ML-r2SCAN+rVV10 predicts that Cu4ZnS4 (space group I-42m) has an estimated bandgap of 0.00 eV. ML-optB86b-vdW predicts that Pt2 Se3 (space group R-3m) has an estimated bandgap of 0.00 eV. ML-r2SCAN meta-GGA gives Zr6Fe3Co3GeAs4 (space group I-4) an estimated bandgap of 0.00 eV. ML-r2SCAN meta-GGA gives Y2CoCu3Ga4 (space group P-4m2) an estimated bandgap of 0.00 eV. ML-r2SCAN meta-GGA predicts that Cr4 Rh3 (space group R-3m) has an estimated bandgap of 0.00 eV. ML-r2SCAN meta-GGA predicts that B1 Pr1 Pt3 (space group Cmmm) (remark: 4f levels left out) has an estimated bandgap of 0.00 eV. ML-r2SCAN meta-GGA gives Ho9 Na1 O26 Si6 (space group P3) (remark: 4f levels left out) an estimated bandgap of 5.40 eV. ML-r2SCAN+rVV10 predicts that BeZnCr3BiS8 (space group P21/c) has an estimated bandgap of 1.20 eV. ML-r2SCAN+U predicts that Mo2 Ni1 O7 (space group Pnna) has an estimated bandgap of 2.55 eV. ML-r2SCAN+rVV10 predicts that C15H15NSe2 (space group P-1) has an estimated bandgap of 2.27 eV. ML-r2SCAN meta-GGA predicts that As1 Fe4 N4 Si3 Th4 (space group P-43n) has an estimated bandgap of 0.00 eV. ML-r2SCAN meta-GGA gives Co1 Ga14 Rh7 Sc9 Sn6 (space group C2) an estimated bandgap of 0.00 eV.